Machine-learning estimates, not calculations

Compound, System, Method, Remark, Transition level above valence band (+3/+1) [eV]
ferroelectric orthorhombic HfO2, complex of a selenium atom occupying an oxygen lattice site and an indium atom occupying a hafnium lattice site, ML-estimated hybrid DFT (HSE06), shallow levels aren't counted, 1.32